At the ML-r2SCAN+rVV10 with HSE06 band edges level, a Moᵢ center in hexagonal SiMoSe₄ (P6̄m2, no. 187) (in the growth limit that most favours this defect) (remark: further charges may be stable) shows a formation energy with the Fermi level at midgap of 3.46 eV. At the ML-r2SCAN with HSE06 band edges level, a Niᵢ center in orthorhombic distrontium germanide (Pnma, no. 62) (in the growth limit that most favours this defect) (remark: further charges may be stable) shows a formation energy with the Fermi level at midgap of 1.24 eV. At the ML-r2SCAN with HSE06 band edges level, Be vacancy in BeO (R3m) (in the growth that favours it most) (remark: further charges may be stable) shows a formation energy with the Fermi level at midgap of -0.17 eV. At the ML-r2SCAN with HSE06 band edges level, an Y_Mg center in monoclinic Mg₄ZnO₅ (C2/m, no. 12) (in the growth limit that most favours this defect) (remark: further charges may be stable) shows a formation energy with the Fermi level at midgap of 0.99 eV. According to ML-r2SCAN with HSE06 band edges, O vacancy in Mg5FeO6 (C2/m) (in the growth that favours it most) (remark: further charges may be stable) has a formation energy with the Fermi level at midgap of 3.13 eV. At the ML-r2SCAN with HSE06 band edges level, a Cl_Te center in cubic CsNdTe₂ (Fd3̄m, no. 227) (in the growth limit that most favours this defect) (remark: further charges may be stable) shows a formation energy with the Fermi level at midgap of -0.28 eV. According to ML-r2SCAN with HSE06 band edges, a Liᵢ center in orthorhombic tungsten trioxide (Pna2₁, no. 33) (in the growth limit that most favours this defect) (remark: further charges may be stable) has a formation energy with the Fermi level at midgap of -1.16 eV. At the ML-r2SCAN with HSE06 band edges level, a Rh_Ru center in triclinic Ru₃Al₂Si₃ (P1̄, no. 2) (in the growth limit that most favours this defect) (remark: further charges may be stable) shows a formation energy with the Fermi level at midgap of 0.17 eV. At the ML-r2SCAN+rVV10 with HSE06 band edges level, a C_Te center in orthorhombic AgAlTeSe (I2₁2₁2₁, no. 24) (in the growth limit that most favours this defect) (remark: further charges may be stable) shows a formation energy with the Fermi level at midgap of 3.36 eV. At the ML model of the study of a defect (r2SCAN, against HSE06's band edges) level, La on Sr's site in Ba3SrLu2Bi2O12 (P-4m2) (remark: further charges may be stable) shows an E_f(defect) at EF = (EV + EC)/2 for the most favorable chemical potentials of -0.39 eV. At the ML-r2SCAN with HSE06 band edges level, a vanadium dopant on a magnesium site in tetragonal copper magnesium tin sulfide (I4̄2m, no. 121) (in the growth limit that most favours this defect) (remark: further charges may be stable) shows a formation energy with the Fermi level at midgap of 0.98 eV. At the ML-r2SCAN+rVV10 with HSE06 band edges level, a Nb_Te center in cubic copper tantalum telluride (P4̄3m, no. 215) (in the growth limit that most favours this defect) (remark: further charges may be stable) shows a formation energy with the Fermi level at midgap of 3.37 eV. At the ML-r2SCAN with HSE06 band edges level, a Ru_Zn center in hexagonal zinc selenide (P6₃mc, no. 186) (in the growth limit that most favours this defect) (remark: further charges may be stable) shows a formation energy with the Fermi level at midgap of 1.85 eV. At the ML model of the study of a defect (r2SCAN, against HSE06's band edges, with one trapped carrier's self-interaction removed) level, an Y_Ti center in monoclinic SrPb₂NdGaTi₃O₁₂ (P2₁, no. 4) (remark: further charges may be stable) shows an E_f(defect) at EF = (EV + EC)/2 for the most favorable chemical potentials of 0.72 eV. At the ML-r2SCAN+rVV10 with HSE06 band edges level, a Scᵢ center in monoclinic Hg₇P₂Ru₁₄S₃₃ (P2₁, no. 4) (in the growth limit that most favours this defect) (remark: further charges may be stable) shows a formation energy with the Fermi level at midgap of 2.79 eV. At the ML-r2SCAN+rVV10 with HSE06 band edges level, an Al_Te center in tetragonal NaAlTe₂ (I4̄2d, no. 122) (in the growth limit that most favours this defect) (remark: further charges may be stable) shows a formation energy with the Fermi level at midgap of 2.86 eV. According to an ML model of the study of a defect (r2SCAN, against HSE06's band edges, with one trapped carrier's self-interaction removed), a Fe_Ge center in cubic In₄GeS₄ (Pa3̄, no. 205) (remark: further charges may be stable) has an E_f(defect) at EF = (EV + EC)/2 for the most favorable chemical potentials of 1.93 eV. According to an ML model of the study of a defect (r2SCAN, against HSE06's band edges), a Sr_Ag center in triclinic K₄Ag₂Te₂Se (P1̄, no. 2) (remark: further charges may be stable) has an E_f(defect) at EF = (EV + EC)/2 for the most favorable chemical potentials of 1.64 eV. At the ML-r2SCAN with HSE06 band edges level, Ce on S's site in Tl2HgS2 (P-1) (in the growth that favours it most) (remark: further charges may be stable) shows a formation energy with the Fermi level at midgap of 2.71 eV. According to ML-r2SCAN with HSE06 band edges, a Ge_P center in orthorhombic BaP₁₀ (Cmc2₁, no. 36) (in the growth limit that most favours this defect) (remark: further charges may be stable) has a formation energy with the Fermi level at midgap of 0.79 eV. According to ML-r2SCAN+rVV10 with HSE06 band edges, a V_Be center in rhombohedral MgBe₄Te₅ (R3m, no. 160) (in the growth limit that most favours this defect) (remark: further charges may be stable) has a formation energy with the Fermi level at midgap of -0.08 eV. At the ML-r2SCAN with HSE06 band edges level, a Sb_Sn center in rhombohedral zinc hexafluorostannate (R3̄, no. 148) (in the growth limit that most favours this defect) (remark: further charges may be stable) shows a formation energy with the Fermi level at midgap of -1.06 eV. According to an ML model of the study of a defect (r2SCAN, against HSE06's band edges), Rh on Zn's site in LiZn2InTe4 (I-4) (remark: further charges may be stable) has an E_f(defect) at EF = (EV + EC)/2 for the most favorable chemical potentials of 1.65 eV. At the ML-r2SCAN with HSE06 band edges level, Al on Hf's site in HfZrO4 (P21) (in the growth that favours it most) (remark: further charges may be stable) shows a formation energy with the Fermi level at midgap of 1.06 eV. At the ML-r2SCAN with HSE06 band edges level, a V_P center in monoclinic MnBe₂P₂ (C2, no. 5) (in the growth limit that most favours this defect) (remark: further charges may be stable) shows a formation energy with the Fermi level at midgap of 2.35 eV. According to an ML model of the study of a defect (r2SCAN, against HSE06's band edges), a Hᵢ center in tetragonal indium monoxide (I4/mmm, no. 139) (remark: further charges may be stable) has an E_f(defect) at EF = (EV + EC)/2 for the most favorable chemical potentials of 0.98 eV. According to ML-r2SCAN+rVV10 with HSE06 band edges, an Ag_Cd center in tetragonal Ag₂CdTiTe₄ (I4̄2m, no. 121) (in the growth limit that most favours this defect) (remark: further charges may be stable) has a formation energy with the Fermi level at midgap of 0.02 eV. At the ML-r2SCAN+rVV10 with HSE06 band edges level, a La_Ba center in orthorhombic BaLaCuTe₃ (Cmcm, no. 63) (in the growth limit that most favours this defect) (remark: further charges may be stable) shows a formation energy with the Fermi level at midgap of 0.32 eV. According to ML-r2SCAN+rVV10 with HSE06 band edges, a Li_In center in monoclinic In₂SiSeS₂ (C2/m, no. 12) (in the growth limit that most favours this defect) (remark: further charges may be stable) has a formation energy with the Fermi level at midgap of 0.28 eV. At the ML model of the study of a defect (r2SCAN, against HSE06's band edges) level, a Hᵢ center in orthorhombic scandium molybdate (remark: further charges may be stable) shows an E_f(defect) at EF = (EV + EC)/2 for the most favorable chemical potentials of 0.04 eV. According to ML-r2SCAN with HSE06 band edges, a Vac_S center in triclinic Ag₂NbV₂S₆ (P1̄, no. 2) (in the growth limit that most favours this defect) (remark: further charges may be stable) has a formation energy with the Fermi level at midgap of 1.52 eV. According to ML-r2SCAN+rVV10 with HSE06 band edges, a V_In center in monoclinic InAl₂As₃ (Cc, no. 9) (in the growth limit that most favours this defect) (remark: further charges may be stable) has a formation energy with the Fermi level at midgap of 2.80 eV.